Estimates, from a fitted model

Table. ML-estimated band-gap energy [electronvolts].
SrFAuS₀.₀₆Se₁.₉₄, 1.54
Si₀.₀₆P₀.₉₄, 1.44
Cd₀.₈Sn₀.₂Se₀.₄₅O₀.₅₅, 1.53
Hg₀.₂Ga₀.₅₇As₀.₈Te₀.₄₃, 0.92
VReS₄, 0.77
Gd₃AlNiO₇, 4.07
P2₁/c K₀.₄₃Rb₂.₅₇GaH₆, 4.11
SnFeS₂, 0.78
Al₃Ag₁₀As₉Se₂₃, 1.44
C2/m P4O3S4, 3.47
Sm₂WSe₆, 0.93
Ga₀.₁In₀.₉Sb, 0.24
CdPGe₃, 0.77
CsNdCdSe3, 2.49
Ba(ScSe₂)₂, 1.74
Tl2Fe0.03Mn2.97S4, 1.82